Machine-learning estimates, not calculations

compound, symmetry, case, theory, result
InGaAs2, P-4m2, "interstitially diffusing Hf, q = 0, ordered zinc-blende", ML-HSE06, rate-limiting migration barrier 1.14 eV
Si, -, "Ru_int [+1], diamond-cubic", ML-estimated r2SCAN, migration barrier 0.78 eV
C, Fd-3m, "Co migration by the interstitial mechanism, diamond-cubic, charge +2", surrogate r2SCAN, migration energy 1.02 eV
SiO2, P3221, "Zn migration by the interstitial mechanism, α-quartz, charge +1", ML-r2SCAN, long-range migration barrier 0.16 eV
4H-SiC, -, vacancy-mediated W_Si (V_Si partner) [0], surrogate r2SCAN, migration barrier 5.13 eV
GaAs, -, "O on interstitial sites, q = -2, zinc-blende", surrogate r2SCAN, kinetic barrier to long-range diffusion 1.76 eV